Rough figures, taken from calculations and perturbed at random

approximate HSE06 run on α-Al2O3, Ti_Al substitution beside Ge in place of one Al atom (remark: some electrons of Ge_Al(-3) may be the host's own) finished: binding energy of the -4 complex = -0.56 eV
approximate HSE06 run on zinc-blende GaAs [F-43m], nearest-neighbor pair of a vacant Ga site and a S atom occupying an As site (remark: v_Ga can rearrange into a lower defect) finished: neutral binding energy = 2.4 eV
approximate HSE06 run on HfZrO4 [Pc], nearest-neighbour configuration of the Ta-on-Hf substitution and Mg at a site normally held by Hf, an ordered alloy finished: pair binding energy at total charge 0 = 0.6 eV
approximate HSE06 run on cubic BN, Be_B-H_i complex finished: binding energy, neutral complex from neutral partners = 5.28 eV
approximate DFT-HSE06 run on 4H-silicon carbide [P63mc, hexagonal], complex formed by a carbon-on-silicon antisite and vanadium on the silicon site finished: pairing energy for C_Si[0] + vanadium_Si[-] ⇌ (C_Si-vanadium_Si)[-] (positive = bound) = 0.46 eV
approximate HSE06 run on C [Fd-3m], arsenic substituting for carbon next to substitutional germanium on the carbon sublattice finished: neutral binding energy = -2.21 eV
approximate HSE06 run on β-Ga2O3, Hf in place of one Ga atom next to a vacant Ga site (remark: Hf_Ga–v_Ga can rearrange into a lower defect; v_Ga can rearrange into a lower defect) finished: binding energy (positive if they attract) (Hf_Ga(+1) + v_Ga(-3) → Hf_Ga–v_Ga(-2)) = 1.64 eV
approximate HSE06 run on wurtzite GaN, P at a site normally held by N in the first coordination shell of a single N interstitial (remark: P_N–N_i(+3) has rearranged away from the named sites) finished: defect-pair binding energy for P_N(+1) + N_i(+2) → P_N–N_i(+3) = 3.08 eV
approximate HSE06 run on rutile SnO2 [P42/mnm], first-neighbour pair formed by In substituting for Sn and Al substituting for Sn (remark: Al_Sn–In_Sn(+2) can rearrange into a lower defect; the host may rearrange around Al_Sn–In_Sn(+2)) finished: pair binding energy at total charge +2 = 1.14 eV
approximate HSE06 run on monoclinic ZrO2 [P21/c], complex of the F_i defect and a single F atom replacing O at nearest-neighbour separation (remark: F_O–F_i can rearrange into a lower defect; the host may rearrange around F_i(0); F_i can rearrange into a lower defect) finished: E_B (neutral) = 4.2 eV
approximate HSE06 run on baddeleyite-type HfO2, La_Hf-W_Hf complex finished: defect-pair binding energy for La_Hf(-1) + W_Hf(+2) → La_Hf–W_Hf(+1) = 0.76 eV
approximate HSE06 run on α-quartz SiO2, S_O-H_i complex finished: binding energy (positive if they attract) (between neutral defects) = -0.23 eV
approximate HSE06 run on rhombohedral LaAlO3, nearest-neighbour pair of the H_i defect and the Sr_La substitutional defect finished: association energy for Sr_La(-1) + H_i(-1) → Sr_La–H_i(-2) = 0.29 eV
approximate HSE06 run on cubic Y2O3 [Ia-3], Hf_Y-O_i pair finished: binding energy (positive if they attract) (Hf_Y(0) + O_i(-2) → Hf_Y–O_i(-2)) = 0.29 eV